Machine-learning estimates, not calculations

Calculations on the complex formed by substitutional phosphorus and interstitial carbon (P_Si–C_i) in Si with surrogate hybrid DFT (HSE06) yield an E_bind for Fermi energy at the conduction band edge (isolated defects minus complex) of 1.11 eV. With surrogate hybrid DFT (HSE06), we obtain for the complex formed by fluorine substituting for oxygen and lanthanum substituting for hafnium (F_O–La_Hf) in HfO2 in Pca2_1 an E_bind for Fermi energy at the conduction band edge (isolated defects minus complex) of 0.48 eV. With ML-hybrid DFT (HSE06), we obtain for Cl on C's site next to Mg on Si's site in 3C-SiC in F-43m an E_bind for neutral pair from neutral constituents (isolated defects minus complex) of 5.51 eV. With ML-estimated hybrid DFT (HSE06), we obtain for the complex formed by an aluminum-site vacancy and interstitial cobalt (V_Al–Co_i) in alpha-Al2O3 in R-3c an E_bind for V_Al′′′ + Co_i•• → (V_Al-Co_i)′ (isolated defects minus complex) of 3.99 eV. Calculations on the complex formed by bismuth substituting for germanium and interstitial sodium (Bi_Ge–Na_i) in zinc-blende Si0.5Ge0.5 (an ordered alloy) with surrogate hybrid DFT (HSE06) yield an E_bind for neutral pair from neutral constituents (isolated defects minus complex) of 0.15 eV. With estimated hybrid DFT (HSE06), we obtain for the complex formed by magnesium substituting for cerium and tin substituting for cerium (Mg_Ce–Sn_Ce) in cubic CeO2 an E_bind for neutral pair from neutral constituents (isolated defects minus complex) of 0.59 eV. Calculations on the complex formed by substitutional tungsten and interstitial carbon (W_Ge–C_i) in Ge with ML-estimated hybrid DFT (HSE06) yield an E_bind for W_Ge× + C_i× → (W_Ge-C_i)× (isolated defects minus complex) of 1.48 eV. With surrogate hybrid DFT (HSE06), we obtain for Si on B's site next to interstitial Li in h-BN in P63/mmc (remark: shallow levels aren't counted) a (+1/0) level relative to the valence band maximum of 2.53 eV.